Task: estimate the ML-r2SCAN result for NaIn2CoAg2S6(001) surface [C2/m].
Answer: surface energy 0.50 J/m²

Task: estimate the ML-HSE06 result for CaTiN2(001) surface [P4/nmm] (from the bulk band edges).
Answer: E_vac − E_VBM 3.44 eV

Q: What does ML-r2SCAN give for a film of Mo3Mn on amorphous hafnium silicate (remark: a learned potential made the glass; this method failed a lab check)?
A: The effective work function of the metal on the dielectric is 4.13 eV.

Q: What does ML-r2SCAN give for amorphous Zn50Al36Se14 oxide (remark: a learned potential made the glass)?
A: The static dielectric constant ε_0 is 10.5.

Task: estimate the ML-r2SCAN result for SrNiP2 [Cmcm].
Answer: free-carrier plasma frequency 3.93 eV

Q: What does ML-r2SCAN+rVV10 give for the neutral v_K defect in KZr4Te8 [R-3m] (under potassium-rich conditions)?
A: The defect formation energy is 2.17 eV.

Task: estimate the ML-r2SCAN+rVV10 result for a-(SiO2)0.773(La2O3)0.136(TiO2)0.091 (remark: a learned potential made the glass).
Answer: formation energy per atom (E_form) -3.20 eV atom⁻¹

Q: What does ML-HSE06 give for RbTaO3(001) surface [P-1] (from the bulk band edges)?
A: The E_vac − E_VBM is 4.97 eV.

Q: What does ML-r2SCAN with hybrid band edges give for amorphous Mg1O0.86N0.1 on Ge (remark: a learned potential made the glass; this method failed a lab check)?
A: The conduction-band edge of the insulator above that of the semiconductor is 1.71 eV.

Task: estimate the ML-r2SCAN result for a neutral Ge vacancy in Be2GeON2 [P-4m2] (Ge-rich).
Answer: defect formation energy 7.37 eV

Q: What does ML-r2SCAN+rVV10 with HSE06 band edges give for Mo(110) on CaTiO3(001) (orthorhombic perovskite structure)?
A: The Schottky barrier to the conduction band is 0.04 eV.

Task: estimate the ML-r2SCAN+rVV10 with HSE06 band edges result for a lithium(110) (Im-3m) contact to boron nitride (0001) (P63/mmc) (remark: this method failed a lab check).
Answer: Schottky barrier to the conduction band 1.12 eV